Surrogate-model predictions

Calculations on the TaB2(0001)/BaBr2(001) interface with ML-r²SCAN+rVV10 (remark: this method failed a lab check: work of separation) yield a work of separation of 0.75 J/m^2. With ML-r²SCAN+rVV10, we obtain for the CuGaSe2(101)/BeF2(10-10) interface a work of separation of 0.4 J/m^2. Calculations on the Si3Ge(112) [diamond structure (110)]/Cu2SiSe3(010) interface with ML-r²SCAN+rVV10 yield a work of separation of 2.03 J/m^2. Calculations on the PdTe(0001)/HfS3(001) interface with ML-r²SCAN+rVV10 (remark: this method failed a lab check: work of separation) yield a work of separation of 0.6 J/m^2. With ML-r²SCAN+rVV10, we obtain for the YNi2(110)/AlAsO4(10-12) interface (remark: this method failed a lab check: work of separation) a work of separation of 3.42 J/m^2. Calculations on the TaC(100)/SrCaGe(101) interface with ML-r²SCAN+rVV10 (remark: this method failed a lab check: work of separation) yield a work of separation of 1.26 J/m^2. With ML-r²SCAN+rVV10, we obtain for the TaB(010)/Hf(0001) interface a work of separation of 5.03 J/m^2. Calculations on P4/mbm V3B2(201) on I4/mcm KN3(112) with ML-r²SCAN+rVV10 (remark: this method failed a lab check: work of separation) yield a work of separation of 0.95 J/m^2. Calculations on R-3m Ge4As2Te7(0001) on F-43m BeS(110) with ML-r²SCAN+rVV10 yield a work of separation of 0.26 J/m^2. Calculations on Fm-3m PmPo(100) on Fm-3m Co2MnSn(100) with ML-r²SCAN+rVV10 yield a work of separation of 2.44 J/m^2. With ML-r²SCAN+rVV10, we obtain for the Zn(0001)/AuZn(111) interface a work of separation of 1.86 J/m^2. Calculations on Zn(0001)/B-type pentoxide-type Ta2O5(110) with ML-r²SCAN+rVV10 (remark: this method failed a lab check: a work of adhesion's change between two substrates) yield a work of separation of 0.69 J/m^2. Calculations on the CaO(100)/OsAl2(001) interface with ML-r²SCAN+rVV10 yield a work of separation of 0.97 J/m^2. With ML-r²SCAN+rVV10, we obtain for P63/mmc MnAs(10-10) on I4mm BaSrTi2O6(110) [perovskite (100)] (remark: this method failed a lab check: work of separation) a work of separation of 0.68 J/m^2. With ML-r²SCAN+rVV10, we obtain for the Nb2GaC(0001)/AlB2-type YSi2(11-20) interface a work of separation of 3.51 J/m^2. Calculations on the Mo2GaC(0001)/CoGa(111) interface with ML-r²SCAN+rVV10 yield a work of separation of 4.92 J/m^2. With ML-r²SCAN+rVV10, we obtain for the FeNi3(100)/Fe2B(001) interface a work of separation of 5.66 J/m^2. Calculations on the BaSnF6(11-20)/Cs2SnCl6(111) interface with ML-r²SCAN+rVV10 yield a work of separation of 0.29 J/m^2. Calculations on the Ti3O(10-10)/V3S(101) interface with ML-r²SCAN+rVV10 yield a work of separation of 3.87 J/m^2. With ML-r²SCAN+rVV10, we obtain for the GaSb(111)B/Ge2Sb2Te5(0001) interface a work of separation of 0.47 J/m^2. Calculations on Be(0001)/rhombohedral perovskite-type LaAlO3(10−10) with ML-r²SCAN+rVV10 (remark: this method failed a lab check: a work of adhesion's change between two substrates) yield a work of separation of 1.08 J/m^2. Calculations on the YH2(110)/TaN(10-11) [P-6m2] interface with ML-r²SCAN+rVV10 yield a work of separation of 3.04 J/m^2. With ML-r²SCAN+rVV10, we obtain for the AuSn(10-11)/InTaO4(11-1) interface (remark: this method failed a lab check: work of separation) a work of separation of 0.77 J/m^2. With ML-r²SCAN+rVV10, we obtain for R-3m Ti5Al2C3(0001) on P63mc CdS(0001)A (remark: this method failed a lab check: work of separation) a work of separation of 3.44 J/m^2.